Estimated by a model fitted to DFT

tetragonal Mo3B2(110) covered by tetragonal CuAu(101) / ML-r2SCAN+rVV10 / work of separation per unit area 3.8 J/m^2